Machine-learning estimates, not calculations

{"formula": "tungsten carbide-structured MoC(10−11) with a Sr(001) overlayer", "xc": "estimated r2SCAN+rVV10", "remark": "this method has passed no lab check, and failed one on pairs that react", "interfacial work of separation [J m-2]": 1.79}
{"formula": "RuAl(110) on KMgF3(110) (cubic perovskite structure)", "xc": "estimated r2SCAN+rVV10", "remark": "this method failed a lab check: a work of adhesion's change between two substrates", "interfacial work of separation [J m-2]": 0.56}